Compound; Space group; Case; Method; net magnetic moment change Δμ [μB]
Mn3Cd9Si; P63/mmc; neutral Cd vacancy, Cd-rich; ML-DFT (r2SCAN); 0.1
Al1 Ti2 V1; P21/m, #11; neutral Ti vacancy, Ti-rich chemical potentials; ML-DFT (r2SCAN); 1.6